Estimates, from a fitted model

Columns: ML-estimated formation enthalpy [eV per atom]; ML-estimated atomic volume [Å³/atom]; ML-estimated melting point [K]; ML-estimated Young's modulus [GPa]
LiBrO3 is -0.74 13.3 567 48
W₂N (ditungsten nitride) is -0.18 11.9 2592 380
Ca₅Sn₃ [I4/mcm] is -0.71 31 1457 56
Cd₃Cl₂₁Rb₇Se₂ is -1.48 29 758 22
Ca₂CdSi₂O₇ [P4̄2₁m] is -3.04 13.1 1664 100
CoCd is 0.12 16.0 1155 110
Ti₃Fe₄ is -0.24 13.2 1538 190
PBr₄ is -0.44 33 312 12
Ce₅Pt₄ is -1.07 25 1556 60
MnH₂SeO₅ is -1.24 11.1 722 53
YbSn₂ is -0.61 26 1186 76
ErTa6Sn6 is -0.26 21 1908 200
Zn₂Ge is -0.04 18.0 789 90
AgPCl₂O₂ is -1.50 18.9 543 22
Mo0.9W0.1S2 is -0.98 17.7 1537 100
Al₄Ni₁₇ is -0.33 11.3 1539 200
YbMg is -0.14 30 958 41
MgO6 [Fddd] is -0.70 12.6 528 50
FeH (iron monohydride) is -0.01 6.9 1158 240
TaI₅ (tantalum pentaiodide) [C2/m] is -0.48 39 661 18
NdP₂ is -1.21 22 1740 110
Nd2ICN3 is -1.33 19.8 1582 65
Ni₂CrCo [Fm3̄m] is 0.00 11.2 1562 250
Ba₃Sn is -0.50 45 1154 25